# Properties predicted by machine learning for possibly hypothetical materials

Task: estimate the ML-HSE result for orthorhombic Mg5Sn2Ir2O12 in Pna21.
Answer: electronic permittivity 3.99

Task: estimate the ML-HSE06 on a learned potential's paths result for Ba interstitial migration in trigonal BaRu2O6 in P-31m (ion charge: 2, path: the easiest).
Answer: migration barrier 0.74 eV

Task: estimate the ML-r2SCAN+rVV10 result for monoclinic Rb3Cu2Br5Cl2 in P21/m.
Answer: formation energy -1.33 eV/atom

Q: What does ML-r2SCAN+rVV10 give for LiGdSeS in R3m?
A: The electron effective mass is 0.58 m_e.

Task: estimate the ML-r2SCAN+rVV10 result for the Cd(10-10)/α-In2Se3 monolayer (tetrahedral In down) contact.
Answer: unrelaxed work of separation 0.32 J/m²

Task: estimate the ML-HSE result for a tetragonal SrAgSBr(101) slab in P4/nmm (from the bulk band edges).
Answer: ionization potential 5.76 eV

Q: What does ML-r2SCAN+rVV10 give for the Zn(10-10)/ZrSe2 monolayer contact?
A: The unrelaxed work of separation is 0.49 J/m².

Task: estimate the ML-r²SCAN result for monoclinic Cs6Sr3La2YF24 in P21.
Answer: hole mass 14.0 m_e

Q: What does ML-r²SCAN give for ScNi4Sn6 in P-6m2?
A: The formation energy is -0.20 eV/atom.

Q: What does ML-r2SCAN+rVV10 with HSE06 band edges give for Hf2Ge(112) on BaSi2O5(100) (remark: this method failed a lab check)?
A: The electron barrier is 0.89 eV.

Q: What does ML-r2SCAN+rVV10 give for rhombohedral cadmium fluorosulfate in R-3?
A: The hole mass is 4.9 m_e.

Task: estimate the ML-GW (G0W0@r2SCAN) result for CdAl4Sb4Te in R3m.
Answer: estimated band gap 1.96 eV

Q: What does ML-r²SCAN give for a neutral C-site vacancy (V_{C}) in hexagonal nickel monocarbide in P-6m2 (C-rich)?
A: The formation energy is -0.74 eV.

Task: estimate the ML-HSE result for an O-site vacancy (V_{O}) in orthorhombic GaYO3 in Pna21 (remark: further charges may be stable).
Answer: transition level above valence band (+1/0) 3.80 eV

Task: estimate the ML-HSE06 + SOC result for CdS/Zn0.5Mg0.5Se on GaAs(001) (remark: this method failed a lab check).
Answer: hole barrier from the first layer into the second -0.20 eV

Q: What does ML-r2SCAN+rVV10 give for a-Hf0.8Sr0.13La0.07O1.84 (remark: a learned potential made the glass)?
A: The Young's modulus is 124 GPa.